# A fitted model's guesses for real and hypothetical materials (not calculations)

La9Ge10Ir3Au11 [No. 189] / ML-r2SCAN / sound velocity vT (shear mode): 1.87 km/s
Y2Ni2O5 [No. 2] / ML-r²SCAN+U / maximum local magnetic moment: 1.68 μ_B
SrCu(SO4)(OH)2 [No. 11] / ML-r²SCAN+rVV10 and HSE06 / largest ωLO among the polar modes: 3738 cm⁻¹
Sr2AgSbO6 [No. 12] / ML-r2SCAN / maximum phonon wavenumber: 718 cm⁻¹